# Approximate values from a learned model for materials that may not exist

V3Ir/diamond(110) interface | ML-r²SCAN | interfacial energy γ 3.74 J/m²
Hf2Cu/6H-SiC(0001) interface | ML-r²SCAN | interfacial energy γ 0.99 J/m²
Zr5Pb3 on AlGaN2(0001) | ML-r²SCAN | interfacial energy γ 0.65 J/m²
Hf3Rh5/ZnO(000-1) interface | ML-r²SCAN | interfacial energy γ -1.26 J/m²
RhAs/AlGaSb2(001) interface | ML-r²SCAN | interfacial energy γ 0.25 J/m²
YCu5/Si(001) interface | ML-r²SCAN | interfacial energy γ 0.36 J/m²
Ho/GaP(110) interface | ML-r²SCAN | interfacial energy γ -3.12 J/m²
Zr2Pd/GaN(10-10) interface | ML-r²SCAN | interfacial energy γ -0.59 J/m²
Ta2Si/BeTe(001) interface | ML-r²SCAN | interfacial energy γ 1.65 J/m²
YAs/GaN(10-10) interface | ML-r²SCAN | interfacial energy γ 1.45 J/m²
PdCu3/CdSe(0001) interface | ML-r²SCAN | interfacial energy γ 0.79 J/m²
Ni4B3/InAlAs2(110) interface | ML-r²SCAN | interfacial energy γ 1.21 J/m²
Co2Si/AlGaAs2(001) interface | ML-r²SCAN | interfacial energy γ 1.67 J/m²
Y/ZnS(001) interface | ML-r²SCAN | interfacial energy γ -4.04 J/m²
ErZn12/AlGaN2(10-10) interface | ML-r²SCAN | interfacial energy γ 1.29 J/m²
Zr2Pd/CdTe(001) interface | ML-r²SCAN | interfacial energy γ 0.10 J/m²